{"compound": "C11H11NO2", "space_group": "C2", "method": "ML-r²SCAN+rVV10", "m_h [m_e]": 8.0}
{"compound": "amorphous SiO₂/HfO₂ stack with an oxide layer whose cations are 75% phosphorus and 25% barium", "method": "ML-r2SCAN", "remark": "a learned potential made the glass; this method failed a lab check; the HfO2 is largely crystalline", "threshold voltage shift [V]": -0.749}
{"compound": "O₁₂Re₂Sr₄Zn", "space_group": "R3̄m, no. 166", "system": "(101̄4) face", "method": "ML-r2SCAN", "γ_surf [J/m^2]": 0.84}
{"compound": "Ga8AgIn3", "space_group": "P4/mmm", "method": "ML-r2SCAN", "plasma energy [eV]": 8.40}
{"compound": "Ge₃₂N₂₇O₉", "space_group": "P2/m, no. 10", "system": "(103̄) face", "method": "ML-r2SCAN", "E_vac − E_F [eV]": 5.16}
{"compound": "Au(001)/Nb₂O₅(110) (B-type pentoxide type)", "method": "ML-r²SCAN+rVV10 with HSE06 band edges", "electron Schottky barrier [eV]": 1.76}
{"compound": "amorphous Si₀.₆₆Al₀.₁₈La₀.₁₆O₀.₉₇₃N₀.₅₇₁", "method": "ML-r2SCAN", "remark": "a learned potential made the glass", "low-frequency dielectric constant": 10.0}
{"compound": "BeLi₂O₂", "space_group": "Pmma, no. 51", "method": "ML-PBEsol", "ΔE_f [eV atom⁻¹]": -2.26}
{"compound": "Mn₃SnTiV", "space_group": "P3m1, no. 156", "system": "(011̄3) face", "method": "ML-r2SCAN", "γ_surf [J/m^2]": 1.59}
{"compound": "W3Zn", "space_group": "P3m1", "system": "(11-20) surface", "method": "ML-r2SCAN", "γ_surf [J/m^2]": 2.96}
{"compound": "Al₆Ce₂LuMo₂V₄", "space_group": "P4/nmm, no. 129", "method": "ML-r2SCAN", "bulk modulus [GPa]": 99}
{"compound": "β-(InₓGa₁₋ₓ)₂O₃ (x = 0.125)–β-AlInₓGa₁₋ₓO₃ (x = 0.25) heterointerface, pseudomorphic on β-AlIn₀.₂₅Ga₀.₇₅O₃(001)", "method": "an ML model of a dielectric-dependent hybrid + spin-orbit coupling", "remark": "this method failed a lab check", "conduction band offset (second layer relative to the first layer) [eV]": 0.71}